## barium dihydride (BaH₂) (No. 194)
ML-r2SCAN meta-GGA results
effective hole mass: 0.44 m0

## rubidium nickel tribromide (RbNiBr₃) (No. 194)
ML-r2SCAN+U+rVV10 results
effective hole mass: 1.94 m0

## lithium bromide (LiBr) (No. 205)
ML-r2SCAN meta-GGA results
effective hole mass: 1.67 m0

## Ca1 Ge2 O8 Sm2 (No. 14)
ML-r2SCAN meta-GGA results
effective hole mass: 9.5 m0

## Cu1 Se1 Sr1 Te2 Y1 (No. 63)
ML-r2SCAN+rVV10 results
effective hole mass: 0.56 m0

## AgZn2GaTe4 (I-42m)
ML-r2SCAN+rVV10 results
effective hole mass: 0.49 m0

## C16H11BrO (Pc)
ML-r2SCAN+rVV10 results
effective hole mass: 6.7 m0

## Cl8 Li2 Mn3 (No. 166)
ML-r2SCAN+U results
effective hole mass: 4.1 m0

## Rb2(N3)I (Pc)
ML-r2SCAN+rVV10 results
effective hole mass: 5.3 m0

## Ca2Y4TeS7 (Pnma)
ML-r2SCAN meta-GGA results
effective hole mass: 0.79 m0

## BaTm2NiO5 (Immm)
ML-r2SCAN+U results
effective hole mass: 1.50 m0

## Ca1 Mn1 Se2 (No. 115)
ML-r2SCAN meta-GGA results
effective hole mass: 3.07 m0

## F19 Tl2 V7 (No. 14)
ML-r2SCAN+U results
effective hole mass: 24.2 m0

## Ca6 O15 W5 (No. 155)
ML-r2SCAN meta-GGA results
effective hole mass: 4.9 m0

## ordered Sr₀.₁₂₅Ca₀.₈₇₅Mn₂F₆ (No. 2)
ML-r2SCAN+U results
effective hole mass: 25.9 m0

## Cu1 Fe1 Mo2 O8 (No. 146)
ML-r2SCAN+U results
effective hole mass: 15.3 m0